# Neural-network predictions for materials that may not exist (not first-principles results)

Calculations on the (110) surface of Ca4Hf2Ag2O9 (Pbca) (from the bulk band edges) with ML-HSE06 yield a VBM depth below vacuum of 5.54 eV.
Calculations on AgAlSn2O6 (C2/c) with ML-r²SCAN yield an E_form of -1.79 eV atom⁻¹.
Calculations on amorphous Sn84In12Si4 oxide with ML-r²SCAN with HSE06's shift (remark: a learned potential made the glass; this method failed a lab check) yield an estimated Tauc optical gap of 2.24 eV.
With ML-r²SCAN+rVV10 with HSE06 band edges, we obtain for a Cu(100) (Fm-3m) contact on BaMoO4(101) (I41/a) (remark: this method failed a lab check) an Ec − EF at the interface of 1.39 eV.
Calculations on Cu5Cr2O2(PO4)4 (C2) with ML-r²SCAN+U yield an estimated bandgap of 1.02 eV.
Calculations on Mg7GeN6 (Ibam) with ML-r²SCAN yield a r2SCAN-calculated ε_inf of 5.00.
Calculations on Zn5Pd6Ag4O16(100) surface (F-43m) with ML-r²SCAN yield a surface energy γ of 1.06 J/m2.
With ML-r²SCAN, we obtain for Cr4W2Ga3Mo3 (C2/c) a plasma frequency ωp of 2.23 eV.
Calculations on glassy Sb0.43P0.22Te0.21As0.14 with ML-r²SCAN with HSE06's shift (remark: a learned potential made the glass; this method failed a lab check) yield an estimated Tauc optical gap of 0.32 eV.
With ML-r²SCAN, we obtain for Zr5Si3P(10-12) surface (P63/mcm) a workfunction of 3.64 eV.
With ML-r²SCAN, we obtain for PbZr3O2 (P63/mmc) an incompressibility of 147 GPa.
With ML-RPBE, we obtain for SrMgAl3(116) surface (I-4m2) a H adsorption energy (RPBE) of -0.37 eV.
With ML-r²SCAN+rVV10 with HSE06 band edges, we obtain for the InSe(0001) (P63/mmc)/BaCu2S2(100) (Pnma) heterointerface, fit 3 an Ev(InSe) - Ev(BaCu2S2) of -0.61 eV.
Calculations on InP(100) contacted by MgEr with ML-r²SCAN yield an interfacial energy per unit area (γ_int) of -1.91 J/m2.
Calculations on BaRhY2 (I4/mmm) with ML-r²SCAN+rVV10 yield an estimated bandgap of 0.00 eV.
With ML-r²SCAN, we obtain for Ti4Al6Cu2B5 (Pm) an elastic shear modulus of 113 GPa.
With ML-HSE06+D3, we obtain for Sb2OTeS (P-1) an estimated bandgap of 1.06 eV.
Calculations on Mg4CuZn (I422) with ML-r²SCAN yield an electron-phonon resistivity at 300 K of 7.7 uOhm cm.
Calculations on glassy Al0.72La0.25Mg0.03O1.48 with ML-r²SCAN (remark: a learned potential made the glass) yield an estimated band gap (tail states included) of 4.12 eV.
With ML-r²SCAN, we obtain for CsBeF3 (P2/c) an effective mass (holes) of 16.1 m_0.
Calculations on Pd5Rh4In (P4/mmm) with ML-r²SCAN yield an elastic shear modulus of 72 GPa.
With ML-HSE06, we obtain for the As vacancy (V_As) in ZnHgAs2P2 (Pc) (remark: further charges may be stable) a charge-state transition level (0/1−) referenced to the VBM of 0.59 eV.
With ML-r²SCAN+rVV10, we obtain for a film of Ru4Si3(010) (Pnma) on SrAg5(0001) (P6/mmm) (remark: this method failed a lab check) a work of separation per unit area of 2.51 J/m2.
With ML-r²SCAN with HSE06 band edges, we obtain for Ga2AsP(001) contacted by V2H (remark: this method failed a lab check) an Ec − EF at the interface of 1.02 eV.